formula, symmetry, case, method, remark, (0/-1) thermodynamic transition level above the valence band edge [eV]
AgCd2AlTe4, I-42m, Mn on Al's site, ML-r²SCAN+rVV10 with HSE06 band edges, further charges may be stable, 0.4
SrNb2V2O11, R-3m, Nb vacancy, ML-DD-RSH-CAM, further charges may be stable, 2.5
C14H8Sr2Sn6O, #15, point defect V_Sn, ML-r²SCAN+rVV10 with HSE06 band edges, further charges may be stable, 0.8
Mg2ZrTeS6, #19, point defect Al_Zr, ML-r²SCAN+rVV10 with HSE06 band edges, further charges may be stable, 0.5
TiCoIrSn, F-43m, Al on Sn's site, ML-DD-RSH-CAM, further charges may be stable, 0.0
MoO3, #11, point defect Ho_Mo, ML-r²SCAN+rVV10 with HSE06 band edges, further charges may be stable; 4f levels left out, 2.1
BaSr2AlO4F, #140, point defect K_Ba, ML-r²SCAN with HSE06 band edges, further charges may be stable, 1.1
LiZn4Os2H13, #194, point defect Sc_Zn, ML-DFT-HSE06, further charges may be stable, 3.6
ordered CaMgGe0.5Si0.5, #99, point defect Cr_Mg, ML-r²SCAN with HSE06 band edges, further charges may be stable, 0.2
KMgP3O9, #188, point defect N_O, ML-r²SCAN with HSE06 band edges, further charges may be stable, 2.4
Sr3AlP3, Pnma, interstitial P, ML-DFT-HSE06, further charges may be stable, 1.0
BAsO4, P3121, C on As's site, ML-r²SCAN with HSE06 band edges, further charges may be stable, 2.4
Cu2CdGeTe2S2, #5, point defect B_Ge, ML-r²SCAN with HSE06 band edges, further charges may be stable, 0.0
ordered AgTmSe1.5S0.5, #5, point defect P_S, ML-DFT-HSE06, further charges may be stable; 4f levels left out, 0.3
Ga2InN3, #44, point defect V_In, ML-r²SCAN with HSE06 band edges, further charges may be stable, 1.3
Li5Ca3InGeP6, Pnma, Dy on Ca's site, ML-r²SCAN with HSE06 band edges, further charges may be stable; 4f levels left out, 1.4